Estimates, from a fitted model

Columns: ML-estimated modulus of compression [GPa]; ML-estimated volume per atom [Å³]; ML-estimated hardness [gigapascals]; ML-estimated ΔH_f [eV per atom]; ML-estimated polycrystalline Young's modulus [GPa]
rhombohedral NiHg3H6O6Cl2 (R-3m), 49.5, 12.44, 1.21, -0.9, 41.1
GeO, 39.6, 15.04, 3.52, -1.4, 74
RuMgF6, 21.4, 12.71, 4.48, -2.7, 56
N5C3, 13.1, 13.61, 2.81, 0.68, 18.0
IrPbO3, 182, 12.87, 6.9, -1.0, 155
Co0.2Mn0.8Sn, 78, 17.95, 3.57, -0.11, 119
CuTbSbS, 87, 20.5, 3.09, -1.2, 97
Al0.99Ga0.01, 76, 16.67, 0.93, -0.05, 77